Machine-learning estimates, not calculations

Compound & Functional & Remark & Interfacial work of separation [J/m²] \\
\hline
iron palladium (001)/lithium hydroxide (001) interface & estimated r²SCAN+rVV10 & this method failed a lab check: work of separation & 0.63 \\
Pbca HfO2(010) on F-43m BeS(110) & estimated r²SCAN+rVV10 & - & 0.79 \\
P21/m ZrTe3(001) on R-3m Y2C(0001) & estimated r²SCAN+rVV10 & - & 2.1 \\
YGa$_2$(0001)/YAg(100) interface & estimated r²SCAN+rVV10 & - & 3.04 \\
LuMg(100)/Al$_2$Ge$_2$O$_7$(100) interface & estimated r²SCAN+rVV10 & this method failed a lab check: work of separation & 4.1 \\
ruthenium(0001)/NbIr$_3$(100) interface & estimated r²SCAN+rVV10 & - & 5.74 \\
Im-3m Cs(110) on Pm-3m NbIr3(100) & estimated r²SCAN+rVV10 & - & 1.36 \\
Ga$_2$AsP(001) [zincblende (100)]/barium magnesium tungstate (100) interface & estimated r²SCAN+rVV10 & - & 1.54 \\
ditantalum nitride (0001)/thallium bismuth telluride (0001) interface & estimated r²SCAN+rVV10 & this method failed a lab check: work of separation & 1.73 \\
calcium carbonate (10$\bar{1}$1)/monoclinic HZO(102) [ferroelectric hafnia (210)] interface & estimated r²SCAN+rVV10 & - & 1.34 \\
LaRu$_2$(100)/cobalt monoboride (210) interface & estimated r²SCAN+rVV10 & - & 3.63 \\
dysprosium oxytelluride (101)/trigonal lanthanum oxide (0001) interface & estimated r²SCAN+rVV10 & - & 1.07 \\
iron monoboride (110)/cubic tantalum nitride (100) interface & estimated r²SCAN+rVV10 & - & 2.51 \\
Ta₂Ni(110) (I4/mcm)/RbLaS₂(0001) (R3̄m) interface & estimated r²SCAN+rVV10 & this method failed a lab check: work of separation & 0.41 \\
P-1 Nb2Se9(001) on Fdd2 Ba3P4(010) & estimated r²SCAN+rVV10 & - & 0.85 \\
MgAg(110)/zinc tin antimonide (110) interface & estimated r²SCAN+rVV10 & this method failed a lab check: work of separation & 1.23 \\
R-3 SbI3(01-12) on R-3m Sb2Te2Se(0001) & estimated r²SCAN+rVV10 & - & 0.21 \\
tantalum diboride (10$\bar{1}$1)/yttrium phosphide (100) interface & estimated r²SCAN+rVV10 & - & 1.45 \\
ZrRh$_3$(100)/hafnium(0001) interface & estimated r²SCAN+rVV10 & - & 6.15 \\
RbO(011)/zinc-blende boron nitride (110) interface & estimated r²SCAN+rVV10 & - & 0.6 \\
silver(001) in contact with tantalum pentoxide (100) & estimated r²SCAN+rVV10 & this method failed a lab check: a work of adhesion's change between two substrates & 0.74 \\
lanthanum(001) in contact with yttrium orthovanadate (110) & estimated r²SCAN+rVV10 & this method failed a lab check: a work of adhesion's change between two substrates & 1.49 \\
P4/mmm PdHg(101) on P63/mmc Hf(0001) & estimated r²SCAN+rVV10 & - & 3.51 \\
LaNi$_2$(100)/Pd$_{20}$Te$_7$(11$\bar{2}$0) interface & estimated r²SCAN+rVV10 & - & 2.82 \\